Neural-network predictions for known or invented materials.

compound & symmetry & case & functional & remark & result \\
\hline
scandium tantalate (ScTaO$_4$) & No. 30 & Ti atom occupying a Ta lattice site & ML-r2SCAN with HSE06 band edges & further charges may be stable & (-/0) level relative to the valence band maximum 1.05 eV \\
GeAsTe glass (atomic ratio Ge:As:Te = 17:20:63) & - & - & ML-r2SCAN+D3 & a learned potential made the glass & energy of formation 0.09 eV atom⁻¹ \\